Predictions of a model fitted to DFT for possibly hypothetical materials.

| formula | space group | method | clamped-ion dielectric permittivity ε(∞) |
|---|---|---|---|
| P4O7S | Pm-3m, no. 221 | ML-HSE06 | 2.46 |